Learned estimates of DFT results for possibly hypothetical materials (not calculations)

MgP6O5H19 (space group P1); ML-r2SCAN+U+rVV10; effective mass (holes) 5 m_e
AgBO2 (space group R-3m), interstitial Ag; ML-r2SCAN with HSE06 band edges (remark: further charges may be stable); donor level (1+/0) above Ev 2.5 eV
a-Ge21As43Te36; ML-DFT (r2SCAN) (remark: a learned potential made the glass); total dielectric constant (electronic + ionic) 20
In5Co2Hf4(010) slab (space group Pbam); ML-DFT (r2SCAN); work function 4.2 eV
C9H9N3O6 (space group P-1); ML-r2SCAN+rVV10; formation energy per atom -0.4 eV atom⁻¹
ordered GeTe0.75S0.25 (space group R3m), Ge_Te + Te_Ge antisite pair, charge: 0; ML-r2SCAN+rVV10; site-exchange energy for two neighboring atoms 1.1 eV
Ga3Ag2La2 (space group C2/m); ML-DFT (r2SCAN); unscreened plasma frequency 3.5 eV
hexagonal Ta4AlC3 (0001)/trigonal SrZn2P2 (0001) interface; ML-r2SCAN+rVV10 with HSE06 band edges (remark: this method failed a lab check); Schottky barrier height for electrons 0.4 eV
Au2SrO4 (space group I41/a), Mn substituting for Sr; an ML model of the study of a defect (r2SCAN, against HSE06's band edges) (remark: further charges may be stable); defect formation enthalpy at mid-gap EF under the growth conditions most favourable to the defect 2.8 eV
CdS0.5Se0.5/Al0.5Ga0.5As on AlP(001); ML-HSE06 + spin-orbit coupling (remark: this method failed a lab check); valence band discontinuity ΔEv (positive if higher in the first layer) -0.8 eV
amorphous SiO2/HfO2 with an oxide layer of Ta, at 3.6×10¹⁴ cations/cm²; ML-DFT (r2SCAN) (remark: a learned potential made the glass; this method failed a lab check; the HfO2 is largely crystalline); threshold-voltage change (ΔVTH) -0.22 V
Au6Ru10Fe5 (space group P-3m1); ML-DFT-PBEsol; electrical resistivity at 300 K 28 μΩ-cm
PtNiZn4Sr10 (space group P2/m); ML-DFT (r2SCAN); unscreened plasma frequency 2.1 eV
InP1−xSbx (x = 0.3125)/GaAs1−xSbx (x = 0.625) interface (substrate: In0.5Ga0.5Sb(001)); ML-HSE06 + spin-orbit coupling (remark: this method failed a lab check); conduction band discontinuity ΔEc (positive if higher in the second layer) 0.0 eV
Si1−xGex (x = 0.1875)/Si1−xGex (x = 0.84375) interface (substrate: Si0.5625Ge0.4375(110)); ML-HSE06 + spin-orbit coupling (remark: this method failed a lab check); conduction band discontinuity ΔEc (positive if higher in the second layer) 0.3 eV
Ti3SiC2/Cd2SeTe (110) stack; ML-DFT (r2SCAN); interface energy per unit area -1.0 J/m^2